Estimates, from a fitted model

Columns: ML-estimated bandgap [electronvolts]; ML-estimated thermal conductivity λ [W/(m K)]
SnZrTe4 0.36 1.10
Sc2S0.9Te0.1O2 3.1 5.7
HgK4Cl6 4.3 0.68
In4BaSe7 2.1 0.56
Sr4K2C5N10 4.2 3.07
BiAg2Cl5 2.8 0.271
Sr3N0.874Br0.046O0.06Sb 1.2 1.52
LiSe 1.5 1.60
SrSmPO 1.8 2.56
Cs1.84Rb0.16Cr3O10 2.2 1.51
GaRbF4 (Pnma, #62) 8.3 2.11
Bi1.97As0.03O3 3.0 1.04
CuGaTeS 1.8 3.33
Sr2AlSbO6 4.4 5.3
GaSe0.71Te0.29 1.8 7.6
Ag3Ga2KSe5 1.9 0.345
ErV2Tb0.2Bi0.8O8 2.8 2.44
KZr2F7 4.1 6.6
CrNaCs2Cl6 2.9 0.76
Tl6S0.95Se0.05I4 1.9 0.285
Os2Mg2O7 0.16 7.3
CaNbBr0.15N0.85O2 2.3 2.54
BiCo2ScO6 1.4 3.01
EuZn0.98Cu0.02B5O10 3.9 8.1
Si0.1B0.9 1.9 27.3
InZn3KS5 3.0 1.81
Ge0.2Ca0.8Se 2.3 1.59
Y2S0.94Se0.06O6 6.5 3.73
Sn3As2Se8 1.2 0.87
PdSBrCl 1.6 2.15
ZnTl4Se3 1.0 0.445
Ba2.7Sr0.3SnSb2Se8 1.0 0.411